Formula & Space group & Theory & Remark & Result \\
\hline
LiGaRh4O8 & F-43m & ML-r2SCAN meta-GGA & - & CBM effective mass 0.6 m_e \\
RaCuSeF & P4/nmm & ML-r2SCAN meta-GGA & without LO-TO splitting & highest phonon wavenumber at q = 0 (without LO–TO splitting) 255 cm^-1 \\